Machine-learning estimates, not calculations

At the ML-predicted r2SCAN+rVV10 level, P6222 niobium digermanide (10-10) on a F-43m gallium arsenide (110) substrate (remark: this method failed a lab check: work of separation) shows a work of separation of 1.49 J/m². According to ML-predicted r2SCAN+rVV10, Pm-3m ScRh3(110) on a P21/m tantalum triselenide (001) substrate has a work of separation of 2.16 J/m². At the ML-predicted r2SCAN+rVV10 level, P63/mmc Hf(0001) on Pnma CsPbBr3(010) (remark: this method failed a lab check: work of separation) shows a work of separation of 1.92 J/m². According to ML-predicted r2SCAN+rVV10, Ta(110) on YB6(111) (calcium hexaboride structure) (remark: this method has passed no lab check, and failed one on pairs that react) has a work of separation of 4.38 J/m². According to ML-predicted r2SCAN+rVV10, Ia-3 silver hexafluoroantimonate (110) on a F-43m HoAuSn(110) substrate has a work of separation of 2.91 J/m². At the ML-predicted r2SCAN+rVV10 level, P-6m2 LiPd(10-11) on a Pm-3m cesium auride (110) substrate (remark: this method failed a lab check: work of separation) shows a work of separation of 0.95 J/m². According to ML-predicted r2SCAN+rVV10, I4/mmm La2BiO2(103) on R-3m CdCN2(11-20) (remark: this method failed a lab check: work of separation) has a work of separation of 0.96 J/m². At the ML-predicted r2SCAN+rVV10 level, Pm-3m trinickel silicide (111) on a Pnma SrCaGe(001) substrate (remark: this method failed a lab check: work of separation) shows a work of separation of 2.03 J/m². According to ML-predicted r2SCAN+rVV10, Pm-3m trinickel silicide (100) on a Pm-3m VTc(100) substrate has a work of separation of 5.19 J/m². At the ML-predicted r2SCAN+rVV10 level, C2/m manganese phosphorus trisulfide (001) on a P21/c barium orthotitanate (010) substrate shows a work of separation of 0.34 J/m². According to ML-predicted r2SCAN+rVV10, R-3m Ca2AsI(0001) on a F-43m indium phosphide (111)B substrate has a work of separation of 0.27 J/m². According to ML-predicted r2SCAN+rVV10, Pbam Bi2Al4O9(100) on a F-43m gallium arsenide (110) substrate has a work of separation of 0.63 J/m².